# Learned estimates of DFT results (not simulated directly)

TiFeIrGa [F-43m], at 300 K / ML-r2SCAN meta-GGA / isochoric heat capacity: 2.87 MJ/(m³ K)
AuTeTl [Pbca], at 300 K / ML-r2SCAN meta-GGA / isochoric heat capacity: 1.42 MJ/(m³ K)
Li₃OPS₃ [Cmc2₁], at 300 K / ML-r2SCAN meta-GGA / isochoric heat capacity: 1.91 MJ/(m³ K)
BeCaO₇W₂ [P4̄], at 300 K / ML-r2SCAN meta-GGA / isochoric heat capacity: 2.67 MJ/(m³ K)